## BaSrInF7 (Imm2)
ML-DFT (r2SCAN) results
mean electron mass: 0.67 m_e

## ScGaHfO5 (C2/m)
ML-DFT (r2SCAN) results
bulk modulus: 170 GPa

## Hf3TaN4(100) slab (Pm-3m)
ML-RPBE results
adsorption energy of O by RPBE: -1.34 eV

## LuSi on diamond(001)
ML-r2SCAN with HSE06 band edges results
remark: this method failed a lab check
electron barrier: 4.32 eV

## β-In2O3/β-Al0.25In0.25Ga1.5O3 heterostructure, (010) orientation, at the in-plane lattice constant of β-Al0.75In0.5Ga0.75O3
an ML model of a dielectric-dependent hybrid + SOC results
remark: this method failed a lab check
electron barrier from the first layer into the second: 1.35 eV

## amorphous Si80C20 at 2.487 g/cm³
ML-r2SCAN+rVV10 results
remark: a learned potential made the glass
Young's modulus: 148 GPa

## non-crystalline silicon aluminum calcium oxynitride (Al/(Si+Al+Ca) = 0.31, Ca/(Si+Al+Ca) = 0.08, N/(N+O) = 0.16)
ML-r2SCAN+rVV10 results
remark: a learned potential made the glass
density: 2.67 g/cm³

## non-crystalline silicon boron oxynitride (B/(Si+B) = 0.04, N/(N+O) = 0.22)
ML-r2SCAN+rVV10 results
remark: a learned potential made the glass
Young's modulus: 97 GPa